Machine-learning estimates, not calculations

Calculations on MgCu₂(100) on top of SiO₂(100) (I4̄2d) with ML-estimated r²SCAN+rVV10 (remark: this method failed a lab check: work of separation) yield a W_sep of 2.2 J/m².
Calculations on Pm-3m RbCaF3(100) on I4/mmm PbF4(001) with ML-estimated r²SCAN+rVV10 yield a W_sep of 0.51 J/m².